Properties predicted by machine learning for real and hypothetical materials (not simulated directly).

ML-r2SCAN+rVV10 gives the (11-1) face of triclinic Br₄O₃Pt₈S₉ (space group P-1, No. 2) a surface energy per unit area of 0.62 J/m2.
ML-r2SCAN+U predicts that TaVMoO6 (space group P-31c) (at 300 K) has a phonon thermal conductivity of the isotopically pure crystal of 8.4 W m-1 K-1.
ML-r²SCAN predicts that tetragonal Bi₂Ru₂Zr (space group I4/mmm, No. 139) has a shear modulus of elasticity of 20.9 GPa.
ML-r²SCAN gives MnAgBi (space group P31) a predicted electronic band gap of 0.00 eV.
ML-r²SCAN predicts that amorphous Zr₀.₄₇W₀.₃₃Hf₀.₁₁Te₀.₀₉O₂.₃₃ (remark: a learned potential made the glass) has an ε(0) of 16.0.
ML-r²SCAN predicts that orthorhombic CaCu₂O₃ (space group Cmce, No. 64) has a shear modulus of elasticity of 48.9 GPa.
ML-r2SCAN+rVV10 predicts that CuAu(101) on Y2SiO5(−111) (X2 oxyorthosilicate structure) (remark: this method failed a lab check) has a work of separation W_sep of 0.94 J/m2.
ML-r2SCAN+rVV10 gives amorphous Si₀.₅₈K₀.₃₃B₀.₀₉O₁.₄₆ (remark: a learned potential made the glass) a mass density of 2.22 g/cc.
ML-r²SCAN predicts that the ZrOs₂/GaAs (001) interface has a γ_int of 0.60 J/m2.
ML-HSE gives orthorhombic Li₂NaS₂TaTe₂ (space group Cmm2, No. 35) an ε(0) of 5.38.
ML-r2SCAN+rVV10 predicts that AlF₃ (11−20) with a Cu₃Au (111) overlayer (remark: this method failed a lab check) has a work of separation W_sep of 0.28 J/m2.
ML-r2SCAN+rVV10 predicts that tetragonal AsBaHZn (space group P4/nmm, No. 129) has an effective mass of a hole (m*_h) of 0.51 m₀.